LuNiAg₄ in P6₃mc
functional: ML-DFT (r2SCAN)
atomization energy per atom: 3.48 eV atom⁻¹

La₂ZnSn in Amm2
functional: ML-DFT (r2SCAN)
atomization energy per atom: 3.78 eV atom⁻¹

Mg₆TiSn₃Au₃Se₅S₆ in P-1
functional: ML-r²SCAN+rVV10
atomization energy per atom: 3.91 eV atom⁻¹

La₂TaSi₈ in P2₁2₁2
functional: ML-DFT (r2SCAN)
atomization energy per atom: 5.23 eV atom⁻¹